# Learned estimates of DFT results for possibly hypothetical materials (not calculations)

ML-r2SCAN run on orthorhombic HfH7C4N15 (Pnnm, No. 58) finished: electronic dielectric constant = 3.04
ML-r²SCAN and HSE06 run on K3NaRu2O8 (C2/c) finished: electronic dielectric constant = 2.93
ML-HSE06 run on rhombohedral Al2CrMoW2O9 (R-3, No. 148) finished: electronic dielectric constant = 5.58
ML-r2SCAN run on monoclinic LaBiO3 (C2/c, No. 15) finished: electronic dielectric constant = 4.24
ML-r²SCAN+U and HSE06 run on Fr4Rb6Co5O10 (C2) finished: electronic dielectric constant = 3.28
ML-HSE06 run on tetragonal boron trioxide (P42/m, No. 84) finished: electronic dielectric constant = 2.61
ML-r2SCAN run on monoclinic Ge3MoO8 (P21/c, No. 14) finished: r2SCAN electronic dielectric constant = 5.12
ML-HSE06 run on tetragonal Sc2VCl4(AsCl4) (I-4m2, No. 119) finished: electronic dielectric constant = 3.95
ML-HSE06 run on AgZnVO4 (Cmcm) finished: electronic dielectric constant = 4.25
ML-r²SCAN+U and HSE06 run on hexagonal RbCo(HPO3)2 (P63mc, No. 186) finished: electronic dielectric constant = 2.59
ML-r2SCAN run on monoclinic SbAsSeS2 (P21/c, No. 14) finished: r2SCAN electronic dielectric constant = 8.2
ML-r²SCAN+U and HSE06 run on orthorhombic GdSO4 (Pnma, No. 62) finished: electronic dielectric constant = 3.08
ML-r2SCAN run on orthorhombic C6H5CuOS (P212121, No. 19) finished: r2SCAN electronic dielectric constant = 3.96
ML-r2SCAN run on Ca6SnPb3O14 (Cmcm) finished: r2SCAN electronic dielectric constant = 4.26
ML-HSE06 run on monoclinic H6C5N4O (P21, No. 4) finished: electronic dielectric constant = 2.83
ML-HSE06 run on cubic RuSb12O20 (I23, No. 197) finished: electronic dielectric constant = 5.54
ML-HSE06 run on orthorhombic Ca2BN2Br (Pnma, No. 62) finished: electronic dielectric constant = 3.48
ML-r2SCAN run on monoclinic NaSO2 (P2/c, No. 13) finished: electronic dielectric constant = 2.70
ML-r²SCAN and r²SCAN+rVV10 run on GaAl3Te4 (P63mc) finished: electronic dielectric constant = 7.40
ML-HSE06 run on IrGaSe (Pca21) finished: electronic dielectric constant = 16.1
ML-r2SCAN run on rhombohedral sodium hexafluoroarsenate (R-3, No. 148) finished: electronic dielectric constant = 1.88
ML-r2SCAN run on tetragonal SiAs4S4 (I-4, No. 82) finished: r2SCAN electronic dielectric constant = 6.65
ML-HSE06, on the structure from r²SCAN run on monoclinic ammonium metaarsenite (P21/c, No. 14) finished: electronic dielectric constant = 2.98
ML-HSE06 run on monoclinic ordered Ca0.5Ba0.5MoO4 (Pm, No. 6) finished: electronic dielectric constant = 3.11